Predictions of a model fitted to DFT for real and hypothetical materials:

## Ru(0001) on Ta-ended Ta2N(0001) (ε-Fe2N structure)
ML-r2SCAN+rVV10 results
remark: this method failed a lab check
separation work: 6.31 J/m²